Estimated by a model fitted to DFT

AgIn₅Se₈(001) (P4̄2m) covered by TiB(001) (Pnma) | ML-r²SCAN+rVV10 (remark: this method failed a lab check: work of separation) | work of separation: 2.54 J m-2
R-3m PtTe(0001) on Fd-3m Si(111) | ML-r²SCAN+rVV10 (remark: this method failed a lab check: work of separation) | work of separation: 1.48 J m-2
Pm-3m PrB6(111) on P-3m1 ZrTe2(0001) | ML-r²SCAN+rVV10 | work of separation: 0.45 J m-2
GeO₂(101̄1) (P3₁21) covered by ScNi₂(111) (Fd3̄m) | ML-r²SCAN+rVV10 (remark: this method failed a lab check: work of separation) | work of separation: 3.2 J m-2
I41md NbAs(101) on Pmn21 WTe2(001) | ML-r²SCAN+rVV10 | work of separation: 0.84 J m-2
Fd-3m Bi2Ir2O7(100) on Fm-3m Co(100) | ML-r²SCAN+rVV10 | work of separation: 1.92 J m-2
Re(0001) (P6₃/mmc) covered by VRh₃(110) (Pm3̄m) | ML-r²SCAN+rVV10 | work of separation: 4.79 J m-2
ZrO₂(101) (P4₂/nmc) covered by GaSe(0001) (P6₃/mmc) | ML-r²SCAN+rVV10 | work of separation: 0.43 J m-2